formula; space group; functional; remark; result
Fe₄₂Co₃₁B₂₇ metallic glass (at.%); -; ML-DFT (r2SCAN); a learned potential made the glass; mean coordination number (MCN) 12.1
V₂MoAl; P4/mmm, #123; ML-DFT (r2SCAN); -; elastic modulus c13 114 GPa